Mg₃TcBr₈ in P3̄m1, Ir-on-Mg substitution
functional: an ML model of the study of a defect (r2SCAN+rVV10, against HSE06's band edges)
remark: further charges may be stable
defect formation energy at mid-gap under the most favorable growth conditions: 1.3 eV

niobium phosphide (001) deposited on vanadium pentoxide (001)
functional: ML-r2SCAN+rVV10 with HSE06 band edges
remark: this method failed a lab check
barrier height Φ_Bn: 0.2 eV

SrScNi₂Sn₃W in Fm3̄m
functional: ML-r2SCAN
unscreened plasma frequency: 2.3 eV

Ba₂ZnGaN in P2₁/m
functional: ML-r2SCAN+rVV10
formation enthalpy: -0.5 eV atom⁻¹